Surrogate-model predictions

Compound; Symmetry; Case; Theory; Result
4H-SiC; P63mc; 1NN complex of an extra Na atom between lattice sites with a single F interstitial; ML-predicted HSE06; binding energy evaluated at mid-gap 0.86 eV
diamond cubic Si; -; Pd at a Si site paired with a Fe_i interstitial; ML-estimated HSE06; neutral binding energy 0.98 eV
low quartz (SiO2); -; complex of the K interstitial and substitutional Be on the Si site at nearest-neighbour separation; ML-estimated HSE06; binding energy at E_F = the conduction band's bottom 0.43 eV
hexagonal GaN; -; vacancy on the N site paired with a Ga_i interstitial; ML-predicted HSE06; charge-conserving binding energy for v_N(+1) + Ga_i(+1) → v_N–Ga_i(+2) 2.1 eV
monoclinic HfO2; P21/c; Nb_Hf-Cu_i complex; ML-predicted HSE06; energy released by the reaction Nb_Hf(-1) + Cu_i(+1) → Nb_Hf–Cu_i(0) 0.75 eV
monoclinic ZrO2; -; interstitial Cu next to interstitial N; estimated HSE06; binding energy (positive if they attract) (Cu_i(+1) + N_i(+1) → Cu_i–N_i(+2)) 0.49 eV
Si2N2O; Cmc21; complex of a Cl atom occupying a N site and a H atom at an interstitial site; estimated HSE06; equilibrium binding energy at the conduction band's bottom -0.58 eV
MgO; Fm-3m; complex of the H interstitial and a single Be atom replacing Mg at nearest-neighbour separation; ML-estimated HSE06; binding energy of the neutral pair 1.43 eV
ZB GaAs; -; S on As's site next to interstitial Cu; surrogate HSE06; binding energy with the Fermi level at mid-gap -0.3 eV
hafnon (HfSiO4); -; nearest-neighbour pair of Sr substituting for Hf and Si occupying one Hf site; estimated HSE06; binding energy associated with Si_Hf(-1) + Sr_Hf(-2) → Si_Hf–Sr_Hf(-3) -0.13 eV
wurtzite AlN; -; Si_Al-W_Al complex; estimated HSE06; binding energy (attraction positive) for Si_Al(+1) + W_Al(-2) + e⁻ → Si_Al–W_Al(-2) 1.36 eV
germanium; -; Ga on Ge's site next to Sb on Ge's site; ML-predicted HSE06; binding energy of the 0 complex 0.44 eV